Properties predicted by machine learning for known or invented materials.

[ML-DFT (PBEsol)] ZnScGd (space group I4/mmm, tetragonal): electron-phonon resistivity at 300 K = 84 μΩ-cm
[ML-r²SCAN with HSE06's shift] amorphous 73.4BaO-26.6Nb2O5 (mol%) (remark: a learned potential made the glass; this method failed a lab check): predicted Eg (Tauc) = 4.9 eV
[ML-r2SCAN meta-GGA] Ta3Si on amorphous HfO2 with 7 O/nm² between them (remark: a learned potential made the glass; this method failed a lab check): gate electrode EWF = 4.1 eV
[ML-r²SCAN+rVV10] monolayer phosphorene on ZrSiSe: rigid work of separation = 0.3 J m⁻²
[ML-r2SCAN meta-GGA] MgAu2Zn (space group P63/mmc): predicted band-gap energy = 0.0 eV
[ML-r²SCAN with HSE06 band edges] MoInO4Cl (space group C2/m, monoclinic), Cl on the O site, at the chemical potential limit most favorable to the defect (remark: further charges may be stable): ΔHf (EF = E_VBM + Eg/2) = 0.9 eV
[ML-r2SCAN meta-GGA] PbRb2O3 (space group Cmc2_1, orthorhombic) (remark: without LO-TO splitting): highest optical phonon frequency at Γ = 595 cm⁻¹
[ML-r²SCAN+rVV10] Ca4MnSb4 (space group P42/nmc): predicted band-gap energy = 0.0 eV
[ML-r²SCAN+rVV10] AgVOF4 (space group P21/c): modulus of rigidity = 11 GPa
[ML-r²SCAN+rVV10 with HSE06 band edges] Pd(001) on CaSnO3(001) (orthorhombic perovskite structure): electron injection barrier = 1.3 eV
[ML-r²SCAN+rVV10 with HSE06 band edges] hexagonal Si3N4 (10-10) on a hexagonal CdSe (10-10) substrate: VBO (Si3N4 relative to CdSe) = -1.0 eV
[ML-r2SCAN meta-GGA] HoK2AsN2O10 (space group R-3c, rhombohedral): electron effective mass m* = 4 m_e
[ML-r2SCAN meta-GGA] amorphous Si0.68Sr0.28Al0.04O0.508N0.795 (remark: a learned potential made the glass): static dielectric constant ε0 = 10
[ML-r2SCAN meta-GGA] Ru2GaMg(331) surface (space group Fm-3m, cubic): surface formation energy = 1.8 J m⁻²
[ML-r²SCAN+rVV10] amorphous Si0.83Mg0.17O1.073N0.505 (remark: a learned potential made the glass): E-modulus = 124 GPa
[ML-r2SCAN meta-GGA] crystalline Ta3HfN4 deposited on Al2O3 (remark: a learned potential made the glass; this method failed a lab check): gate electrode EWF = 4.7 eV
[ML-r2SCAN meta-GGA] Ni (space group Fm-3m), dilute Ga solute: solution energy relative to the elemental solute = -1.0 eV
[an ML model of a dielectric-dependent hybrid + spin-orbit coupling] interface of PbTiO3 with KTa0.25Nb0.75O3, coherently strained to (001)-oriented K0.5Na0.5Ta0.75Nb0.25O3 (remark: this method failed a lab check): CBO (KTa0.25Nb0.75O3 relative to PbTiO3) = -0.4 eV
[ML-r2SCAN meta-GGA] amorphous Te0.66Y0.34O0.915N0.61 (remark: a learned potential made the glass): predicted gap with tail states = 2.0 eV
[ML-r2SCAN meta-GGA] Sn2Pt4YLa (space group P4/mmm, tetragonal): formation energy = -0.9 eV/atom
[ML-r²SCAN+rVV10] LaAgTeS (space group P2_1/c, monoclinic), neutral missing Te atom, tellurium-rich environment: formation energy E_f = 2.4 eV
[ML-r²SCAN+rVV10] BiNaTeS (space group P2_1/m, monoclinic): formation energy = -0.7 eV/atom
[ML-r²SCAN+rVV10 with HSE06 band edges] cubic VN (100) on top of tetragonal BaSe3 (100) (remark: this method failed a lab check): electron injection barrier = 0.4 eV
[ML-r2SCAN meta-GGA] PbW2O8 (space group P2/c), (011) surface: surface formation energy = 0.5 J m⁻²